{"formula": "tetragonal Nb3Mn2Fe", "sg": "P4/mmm, No. 123", "case": "(201) slab", "xc": "ML-RPBE", "adsorption energy of C by RPBE [eV]": 0.80}
{"formula": "cubic nitrogen", "sg": "Fd-3m, No. 227", "case": "(210) slab, from the bulk band edges", "xc": "ML-HSE06", "ionization potential [eV]": 9.29}
{"formula": "triclinic YbSmHfTiO7", "sg": "P-1, No. 2", "xc": "ML-r2SCAN", "hole mass [m_e]": 7.2}
{"formula": "rhombohedral LiTa(BO3)2", "sg": "R-3, No. 148", "xc": "ML-r2SCAN+U and HSE06", "electronic permittivity": 3.39}
{"formula": "orthorhombic digold trioxide", "sg": "Pbcn, No. 60", "case": "Au vacancy migration, ion charge: 3, path: the easiest", "xc": "ML-r2SCAN on a learned potential's paths", "migration barrier [eV]": 1.60}
{"formula": "Ni(001) on W5Si3(101) (W5Si3 structure)", "xc": "ML-r2SCAN+rVV10", "remark": "this method failed a lab check", "work of separation [J/m²]": 4.73}
{"formula": "triclinic Fe8Ti7WO32", "sg": "P1, No. 1", "xc": "ML-r2SCAN", "estimated band gap [eV]": 0.24}
{"formula": "hexagonal LaAu2Al3", "sg": "P6/mmm, No. 191", "xc": "ML-r2SCAN", "resistivity at 300 K [μΩ cm]": 16.1}
{"formula": "crystalline W3Os in contact with a-ZrO2, interfacial oxygen 4.5 nm⁻²", "xc": "ML-r2SCAN", "remark": "a learned potential made the glass; this method failed a lab check", "effective work function [eV]": 4.44}
{"formula": "monoclinic LaZnO2", "sg": "P2_1/c, No. 14", "xc": "ML-r2SCAN", "static dielectric constant": 21.8}
{"formula": "Cs2KUCl6", "sg": "C2/m", "xc": "ML-r2SCAN+U", "estimated band gap [eV]": 2.27}
{"formula": "cubic platinum", "sg": "Im-3m, No. 229", "case": "dilute V dopant", "xc": "ML-r2SCAN", "heat of solution from its element [eV]": -2.63}
{"formula": "β-Al1.25In0.25Ga0.5O3/β-AlGa0.75In0.25O3 heterostructure on a (001) β-Ga2O3 substrate", "xc": "an ML model of a dielectric-dependent hybrid with spin–orbit coupling", "remark": "this method failed a lab check", "hole barrier from the first layer into the second [eV]": -0.08}
{"formula": "β-Al0.5Ga1.5O3/β-Al1.5In0.5O3 on β-Al1.25In0.25Ga0.5O3(001)", "xc": "an ML model of a dielectric-dependent hybrid with spin–orbit coupling", "remark": "this method failed a lab check", "hole barrier from the first layer into the second [eV]": 0.23}
{"formula": "hexagonal titanium(10-10) covered by cubic sodium chloride (100)", "xc": "ML-r2SCAN+rVV10", "remark": "this method failed a lab check", "work of separation [J/m²]": 0.91}
{"formula": "monoclinic Ba8PtGa2", "sg": "C2/m, No. 12", "xc": "ML-r2SCAN+rVV10", "formation energy [eV/atom]": -0.34}